| compound | space group | system | functional | enthalpy of solution from the pure element [eV] |
|---|---|---|---|---|
| Au | - | Cu as a dilute alloying solute | ML-r2SCAN meta-GGA | 0.02 |
| Pt | Fm-3m | dilute Zn solute | ML-r2SCAN meta-GGA | -1.56 |
| Ir | Fm-3m | Ti as a dilute alloying solute | ML-r2SCAN meta-GGA | -2.86 |
| Mo | - | Mn as a dilute alloying solute | ML-r2SCAN meta-GGA | 0.24 |
| C | P63/mmc | Ru as a dilute alloying solute | ML-r2SCAN+rVV10 | 5.32 |
| W | Pm-3n | dilute Ag solute | ML-r2SCAN meta-GGA | 2.36 |
| Bi | C2/m | dilute Al solute | ML-r2SCAN+rVV10 | 0.59 |